Estimated by a model fitted to DFT

At the ML-estimated r²SCAN+rVV10 level, Fm-3m NaI(100) on Pnnm PtO2(010) shows an ideal work of separation (W_sep) of 0.7 J/m2.

At the ML-estimated r²SCAN+rVV10 level, Be₂C(111) deposited on CaAgP(101̄0) shows an ideal work of separation (W_sep) of 1.1 J/m2.

At the ML-estimated r²SCAN+rVV10 level, La₁₀Si₈O₃(101̄0) deposited on BaGeO₃(001) (remark: this method failed a lab check: work of separation) shows an ideal work of separation (W_sep) of 1.3 J/m2.